Approximate values: calculated results with some random noise added.

Modelling antimony replacing silicon at site 2 (surrounded by 2 Ge and 2 Si) in atomic layer 2 of sample 1 of an amorphous Ni0.50(Si,Ge)0.50 contact on Si0.5Ge0.5 with approximate r2SCAN (VASP, relaxed), one finds that the electron SBH shift is about -0.4 eV.
If approximate HSE06+SOC is used for P for Si in plane 2 (site 1, with 1 Ti and 4 Si as neighbours) at a contact of amorphous Ti0.50Si0.50 on Si, sample 11, the resulting electron SBH shift is -0.1 eV.
The short answer is that the approximate r2SCAN (VASP, relaxed) electron SBH shift for the Se-for-Ge substitution on the amorphous side of the Ti0.50(Si,Ge)0.50/Si0.5Ge0.5 junction (sample 22, site 1, local environment: 4 Ti, 2 Ge, 1 Si) is 0.0 eV.
The electron SBH shift that approximate r2SCAN (VASP, relaxed, spin orbit: False) assigns to Sb for Ge in plane 4 (site 3, with 1 Ge and 3 Si as neighbours) at a contact of amorphous Ti0.50(Si,Ge)0.50 on Si0.5Ge0.5, sample 2 is -0.5 eV.
We consider Ga for Si in plane 3 (site 1, with 2 Ge and 2 Si as neighbours) at a contact of amorphous Ni0.50(Si,Ge)0.50 on Si0.5Ge0.5, sample 1, for which the approximate HSE06+SOC electron SBH shift is 0.38 eV.
For a system consisting of Si0.5Ge0.5 contacted by amorphous Ti0.50(Si,Ge)0.50 (wide sample 7) with Ga in place of Ge at site 5 of plane 3 (neighboring atoms: 2 Ge, 2 Si), the approximate r2SCAN (VASP, relaxed, cells: 2) electron SBH shift is 0.1 eV.
Q: What is the approximate r2SCAN (Ansatz, unrelaxed) electron SBH shift for P for Si in plane 4 (site 1, with 1 Ge and 3 Si as neighbours) at a contact of amorphous Ti0.50(Si,Ge)0.50 on Si0.5Ge0.5, sample 4? A: -0.68 eV.
Question: For As for Ge in plane 5 (site 3, with 2 Ge and 2 Si as neighbours) at a contact of amorphous Ti0.50(Si,Ge)0.50 on Si0.5Ge0.5, sample 22, what is the electron SBH shift in approximate r2SCAN (VASP, relaxed, k points: 4)? Answer: about -0.73 eV.
Evaluating the electron SBH shift for sample 1 of silicon contacted by amorphous Ti0.50Si0.50 with the Si atom at site 4 of plane 2 (adjacent to 2 Ti and 4 Si) replaced by Ga with approximate r2SCAN (VASP, relaxed) gives about -0.08 eV.
Evaluating the electron SBH shift for sample 14 of the contact of amorphous Ti0.50Si0.50 on silicon with Si replaced by Sb at plane 4, site 1 (4 Si neighbours) with approximate r2SCAN (VASP, unrelaxed, k points: 4, spin orbit: False) gives about -0.5 eV.
Based on approximate HSE06+SOC, the electron SBH shift for sample 3 of the contact of amorphous Ti0.50Si0.50 on silicon with Si replaced by Sn at plane 3, site 1 (4 Si neighbours) is estimated at -0.1 eV.
Modelling Sb_Ge at the a-Ti0.50(Si,Ge)0.50/Si0.5Ge0.5 contact (plane 1, site 3, 2 Ge + 2 Si neighbours, sample 7) with approximate r2SCAN (VASP, relaxed), one finds that the electron SBH shift is about -0.17 eV.
